Task: estimate the ML-HSE06 hybrid DFT result for monoclinic B1 Bi1 O6 Te1 (P2_1/c).
Answer: optical permittivity ε_opt 4.17

Task: estimate the ML-r2SCAN meta-GGA result for amorphous Si55Mg34Ta7La4 oxide (remark: a learned potential made the glass).
Answer: formation energy per atom -2.96 eV per atom

Q: What does ML-HSEsol give for orthorhombic Br4 Ca1 I2 (Imma)?
A: The optical permittivity ε_opt is 4.27.

Task: estimate the ML-r2SCAN meta-GGA result for crystalline ZnPt in contact with a-Al2O3 (remark: a learned potential made the glass).
Answer: rigid work of separation 1.28 J/m2

Task: estimate the ML-r²SCAN+rVV10 with HSE06 band edges result for trigonal Pr2O3(0001)/AlAs(110) (remark: 4f levels left out).
Answer: valence band offset ΔEv (positive if lower in AlAs) -2.62 eV

Q: What does ML-r2SCAN meta-GGA give for La2Ga18Pt6Au9 (P2)?
A: The predicted band gap is 0.00 eV.

Q: What does ML-r2SCAN meta-GGA give for a (001) slab of orthorhombic Mg1 Si1 Sr1 (Pnma) (from the bulk band edges)?
A: The VBM depth below vacuum is 2.11 eV.

Task: estimate the ML model of the study of a defect (r²SCAN, against HSE06's band edges) result for indium incorporated on the gallium sublattice in orthorhombic Al1 Ga1 O4 Zn1 (Imma) (remark: further charges may be stable).
Answer: defect formation energy (DFE) with EF at the center of the band gap, under defect-favoring growth conditions 0.50 eV